According to ML-r2SCAN, largely disordered LaMg/a-HfO2, interfacial oxygen 2 nm⁻² (remark: a learned potential made the glass; this method failed a lab check) has an effective work function of 3.3 eV.

At the ML-r2SCAN level, Ta3Sb on amorphous Al2O3 (remark: a learned potential made the glass; this method failed a lab check) shows an effective work function of 4.3 eV.

At the ML-r2SCAN level, Rh3Au on amorphous ZrO2 (remark: a learned potential made the glass; this method failed a lab check) shows an effective work function of 4.8 eV.

According to ML-r2SCAN, AlMg/a-ZrO2 (remark: a learned potential made the glass; this method failed a lab check) has an effective work function of 3.5 eV.

At the ML-r2SCAN level, Ti3Si/a-SiO2 (remark: a learned potential made the glass; this method failed a lab check) shows an effective work function of 3.9 eV.

According to ML-r2SCAN, crystalline Nb3HfC4 on amorphous HfSiO4 with 7 O/nm² between them (remark: a learned potential made the glass; this method failed a lab check) has an effective work function of 4.3 eV.

According to ML-r2SCAN, Nb3W/a-SiO2 (remark: a learned potential made the glass; this method failed a lab check) has an effective work function of 3.9 eV.

According to ML-r2SCAN, Hf3Cu/a-ZrO2 (remark: a learned potential made the glass; this method failed a lab check) has an effective work function of 3.7 eV.

According to ML-r2SCAN, crystalline Pd3Zr/a-Al2O3, interfacial oxygen 7 nm⁻² (remark: a learned potential made the glass; this method failed a lab check) has an effective work function of 5.2 eV.

At the ML-r2SCAN level, largely disordered SrTi/a-HfSiO4, interfacial oxygen 7 nm⁻² (remark: a learned potential made the glass; this method failed a lab check) shows an effective work function of 3.6 eV.

According to ML-r2SCAN, crystalline Mo3AlC4/a-Al2O3 (remark: a learned potential made the glass; this method failed a lab check) has an effective work function of 3.9 eV.

At the ML-r2SCAN level, Tc3Mn on amorphous HfO2 (remark: a learned potential made the glass; this method failed a lab check) shows an effective work function of 4.0 eV.

According to ML-r2SCAN, crystalline NbTaN2/a-ZrO2 (remark: a learned potential made the glass; this method failed a lab check) has an effective work function of 3.9 eV.

According to ML-r2SCAN, Al3Sb on amorphous SiO2 (remark: a learned potential made the glass; this method failed a lab check) has an effective work function of 4.0 eV.

At the ML-r2SCAN level, Ni3Pt/a-HfO2, interfacial oxygen 4.5 nm⁻² (remark: a learned potential made the glass; this method failed a lab check) shows an effective work function of 5.4 eV.

At the ML-r2SCAN level, crystalline ZrNbN2 on amorphous SiO2 (remark: a learned potential made the glass; this method failed a lab check) shows an effective work function of 3.9 eV.

According to ML-r2SCAN, Zn3Cu/a-ZrO2 (remark: a learned potential made the glass; this method failed a lab check) has an effective work function of 3.9 eV.

At the ML-r2SCAN level, crystalline Ti3Ir/a-SiO2 (remark: a learned potential made the glass; this method failed a lab check) shows an effective work function of 3.8 eV.

At the ML-r2SCAN level, RuRh/a-HfO2 (remark: a learned potential made the glass; this method failed a lab check) shows an effective work function of 4.5 eV.

According to ML-r2SCAN, PdTl/a-SiO2 (remark: a learned potential made the glass; this method failed a lab check) has an effective work function of 3.8 eV.

At the ML-r2SCAN level, CrSr/a-ZrO2, interfacial oxygen 4.5 nm⁻² (remark: a learned potential made the glass; this method failed a lab check) shows an effective work function of 3.5 eV.

At the ML-r2SCAN level, crystalline HfC on amorphous HfO2 with 7 O/nm² between them (remark: a learned potential made the glass; this method failed a lab check) shows an effective work function of 3.7 eV.

At the ML-r2SCAN level, crystalline palladium/a-HfO2 (remark: a learned potential made the glass; this method failed a lab check) shows an effective work function of 5.2 eV.

At the ML-r2SCAN level, crystalline Mn3Mg on amorphous Al2O3 with 2 O/nm² between them (remark: a learned potential made the glass; this method failed a lab check) shows an effective work function of 3.8 eV.